Approximate values from a learned model for possibly hypothetical materials:

## Li12Hf6Si3H8O20 (P-1)
ML-r2SCAN meta-GGA results
universal anisotropy index: 0.48